README: all listed values are machine-learned estimates of what the stated method would give and should not be cited as calculations or measurements. Some random noise has been added.

With exchange and correlation described by estimated r2SCAN, the separation energy per unit area (after relaxation, impurity kept on the side that minimizes the energy) for the Ir(111)-on-wurtzite-type ZnO(10-10) interface carrying Cr at an areal density of 9.9 nm^-2 (remark: not checked against measurements) is about 2.3 J/m².
When B-ended aluminium diboride-type TaB2(0001) coated with Cu(111), with 8.1e14 atoms/cm² of Mg at the boundary (remark: this method has passed no lab check, and failed one on pairs that react) is treated with estimated r2SCAN+rVV10, the relaxed film-substrate work of separation is 2.56 J/m².
Question: For Pt(111) deposited over 3.5e14 atoms/cm² of Si on Ga-ended 211 MAX-type Ti2GaC(0001) (remark: not checked against measurements), what is the relaxed work of adhesion in estimated r2SCAN? Answer: 2.9 J/m2.
We consider NiAl(110) on B-ended YB2(0001) (aluminium diboride structure) with Cr at a dose of 7.4e14 cm^-2 where the two meet (remark: this method has passed no lab check, and failed one on pairs that react), for which the estimated r2SCAN+rVV10 interfacial work of separation (both surfaces relaxed, impurity retained by the one that binds it more strongly) is about 3.2 J/m².
The work of separation (relaxed, with the impurity staying on whichever surface gives the lower energy) that estimated r2SCAN assigns to an interface holding Cl at 7.6 atoms per nm² between Au(111) and HfN(110) (rock salt structure) (remark: not checked against measurements) is 0.0 J/m2.
For an interface holding 8.1 Ti atoms per square nanometre between V(110) and TeO2(101) (paratellurite structure) (remark: this method failed a lab check: a work of adhesion's change between two substrates), the work of separation (relaxed, with the impurity staying on whichever surface gives the lower energy) at the estimated r2SCAN+rVV10 level of theory is about 0.6 J/m².
In estimated r2SCAN, the interfacial work of separation (both surfaces relaxed, impurity retained by the one that binds it more strongly) associated with the Ir(001)/IrO2(110) (rutile structure) junction incorporating C at 12.5 atoms per nm² (remark: not checked against measurements) is 2.38 J/m2.
Turning to CuPd(110) bonded to YF3(001) (β-YF3 structure) with 4.6e14 B atoms per square centimetre in between (remark: this method failed a lab check: a work of adhesion's change between two substrates), the estimated r2SCAN+rVV10 relaxed work of separation amounts to 0.9 J/m2.
